Estimates for ideal, clean interfaces

Compound & Theory & Remark & Work of separation [J/m²] \\
\hline
ZnTiO3(10−14) covered by Ce(111) & ML-r2SCAN+rVV10 & this method failed a lab check: a work of adhesion's change between two substrates & 2.46 \\
Pnma Ni2Si(001) on I4/mmm NbGa3(101) & ML-r2SCAN+rVV10 & - & 3.85 \\
film of GaBO3(10-11) on Li2Te(110) & ML-r2SCAN+rVV10 & - & 0.88 \\
P4/mmm MnPt(001) on Fd-3m ZnRh2O4(110) & ML-r2SCAN+rVV10 & this method failed a lab check: work of separation & 4 \\
R-3m CuCrO2(1-102) on I-42d AgAlSe2(101) & ML-r2SCAN+rVV10 & - & 1.29 \\
LaAlO3(10−10) covered by Co(0001) & ML-r2SCAN+rVV10 & this method failed a lab check: a work of adhesion's change between two substrates & 1.24 \\
Si2N2O(010) covered by TiAl(101) & ML-r2SCAN+rVV10 & this method failed its lab check & 2.57 \\
film of ZrGe2(010) on Ra(110) & ML-r2SCAN+rVV10 & - & 1.99 \\
Na(110) on La2SiO5(−101) (X1 oxyorthosilicate structure) & ML-r2SCAN+rVV10 & this method failed a lab check: a work of adhesion's change between two substrates & 0.54 \\
film of SiSe2(100) on AgGaS2(103) & ML-r2SCAN+rVV10 & - & 0.24 \\
Sr(001) on O-ended PtCoO2(0001) (delafossite structure) & ML-r2SCAN+rVV10 & this method has passed no lab check, and failed one on pairs that react & 4.38 \\
film of RuAl2(001) on Cu2O(111) & ML-r2SCAN+rVV10 & - & 2.14 \\
Fm-3m Li2S(111) on P-3m1 La2O2Se(0001) & ML-r2SCAN+rVV10 & - & 1.31 \\
RuO2(100) covered by Re(0001) & ML-r2SCAN+rVV10 & this method has passed no lab check, and failed one on pairs that react & 3.71 \\
film of HoHg(110) on Ti2C(110) & ML-r2SCAN+rVV10 & - & 3.18 \\
Al(111) on TaSi2(10−11) (C40 structure) & ML-r2SCAN+rVV10 & this method has passed no lab check, and failed one on pairs that react & 2.55 \\